A fitted model's guesses (not simulated directly)

With ML-DFT-r2SCAN, we obtain for a crystalline HfTi gate on a-Al2O3 (remark: a learned potential made the glass; this method failed a lab check) an effective work function of 3.60 eV.
Calculations on TiCuAg (P4/nmm, #129) with ML-DFT-r2SCAN yield a plasma frequency of 3.77 eV.
With ML-DFT-r2SCAN, we obtain for V3W on amorphous ZrO2 (remark: a learned potential made the glass) a unrelaxed work of separation of 3.78 J/m².
With ML-r2SCAN+rVV10, we obtain for melt-quenched amorphous B32Ca68 (2.021 g/cc) (remark: a learned potential made the glass) a formation energy of 0.00 eV/atom.
Calculations on Cu2NiSiS4 (Fmm2, #42) with ML-DFT-r2SCAN yield an energy of formation of -0.52 eV per atom.
Calculations on YInO3 (P63cm) with ML-DFT-r2SCAN yield a mean lattice thermal conductivity with one isotope of each element at 300 K by the Boltzmann equation in r2SCAN of 12.5 W/(m K).
Calculations on NaErZr2S6 (R-3m, #166) (at 300 K) with ML-DFT-r2SCAN yield an isotopically pure lattice thermal conductivity of 2.90 W/(m K).
With ML-r2SCAN+rVV10 with HSE06 band edges, we obtain for a tetragonal TaO2(100)/orthorhombic AgCu2PS4(010) Schottky contact (remark: this method failed a lab check) an electron barrier of 1.34 eV.
Calculations on HgBeTe2 (P-42c, #112) with ML-DFT-HSE06 yield an estimated band gap of 1.66 eV.
Calculations on glassy Si0.71Y0.16Sr0.13O1.79 with ML-DFT-r2SCAN (remark: a learned potential made the glass) yield a formation energy of -3.12 eV/atom.
Calculations on the single-layer MoSSe (S side down)/MoSi2(110) interface with ML-r2SCAN+rVV10 yield a unrelaxed work of separation of 1.01 J/m².
With ML-r2SCAN+rVV10 with HSE06 band edges, we obtain for zinc-blende ZnTe(100)/cubic Ge(110), lattice match 2 a valence offset (film less substrate) of -0.82 eV.